Pm-3m TbMg(110) on Pmn21 Cu3PSe4(010) was studied in ML-r2SCAN+rVV10, where its interface dipole equals -1.1 eV.